Learned estimates of DFT results for materials that may not exist (not simulated directly).

Calculations on tetragonal K4OTe (space group P4/mmm, No. 123) with ML-r2SCAN+rVV10, quasi-harmonic to first order yield a mean linear thermal expansion coefficient at 300 K from r2SCAN of 29 ×10⁻⁶ K⁻¹. Calculations on tetragonal C8Mo2U3 (space group I4/mmm, No. 139) with ML-r2SCAN, quasi-harmonic to first order yield a mean linear thermal expansion coefficient at 300 K from r2SCAN of 6 ×10⁻⁶ K⁻¹. Calculations on triclinic ordered Mg1.5Zn0.5V2O7 (space group P-1, No. 2) with ML-r2SCAN meta-GGA yield an average linear thermal expansion coefficient at 300 K of 9 ×10⁻⁶ K⁻¹. With ML-r2SCAN, quasi-harmonic to first order, we obtain for tetragonal Cu3PdSb (space group P4/nmm, No. 129) a mean linear thermal expansion coefficient at 300 K from r2SCAN of 19 ×10⁻⁶ K⁻¹. With ML-r2SCAN meta-GGA, we obtain for monoclinic C8H7BrO2 (space group P21, No. 4) an average linear thermal expansion coefficient at 300 K of 22 ×10⁻⁶ K⁻¹. With ML-r2SCAN, quasi-harmonic to first order, we obtain for Zn2GeSnP4 (space group I-4) a mean linear thermal expansion coefficient at 300 K from r2SCAN of 6 ×10⁻⁶ K⁻¹. Calculations on orthorhombic AuGeOSc4 (space group Cmcm, No. 63) with ML-r2SCAN meta-GGA yield an average linear thermal expansion coefficient at 300 K of 12 ×10⁻⁶ K⁻¹. With ML-r2SCAN meta-GGA, we obtain for perovskite strontium cerium oxide an average linear thermal expansion coefficient at 300 K of 9 ×10⁻⁶ K⁻¹. With ML-r2SCAN meta-GGA, we obtain for tetragonal Ba8Pt3S5 (space group P4/mmm, No. 123) an average linear thermal expansion coefficient at 300 K of 14 ×10⁻⁶ K⁻¹. With ML-r2SCAN meta-GGA, we obtain for triclinic InO4W (space group P-1, No. 2) an average linear thermal expansion coefficient at 300 K of 5 ×10⁻⁶ K⁻¹. With ML-r2SCAN+rVV10, quasi-harmonic to first order, we obtain for orthorhombic GeLiPd3 (space group Cmcm, No. 63) a mean linear thermal expansion coefficient at 300 K from r2SCAN of 16 ×10⁻⁶ K⁻¹. With ML-r2SCAN meta-GGA, we obtain for orthorhombic IrRu3Se8 (space group Immm, No. 71) an average linear thermal expansion coefficient at 300 K of 8 ×10⁻⁶ K⁻¹. Calculations on CuIn2PS2 (space group I-4m2) with ML-r2SCAN+rVV10, quasi-harmonic to first order yield a mean linear thermal expansion coefficient at 300 K from r2SCAN of 7 ×10⁻⁶ K⁻¹. Calculations on monoclinic AsIr5Mg (space group P2/m, No. 10) with ML-r2SCAN meta-GGA yield an average linear thermal expansion coefficient at 300 K of 8 ×10⁻⁶ K⁻¹. With ML-r2SCAN meta-GGA, we obtain for cubic elemental boron (space group Pm-3n, No. 223) an average linear thermal expansion coefficient at 300 K of 3 ×10⁻⁶ K⁻¹. Calculations on orthorhombic OsWZn (space group Ima2, No. 46) with ML-r2SCAN, quasi-harmonic to first order yield a mean linear thermal expansion coefficient at 300 K from r2SCAN of 7 ×10⁻⁶ K⁻¹.